These calculated values have been blurred a little, so none is exact

With approximate DFT-HSE06, we obtain for the titanium-calcium pair (Ti(Al)–Ca(Al)) in sapphire (aluminum oxide) a transition level above valence band (0/-1) of 4.53 eV.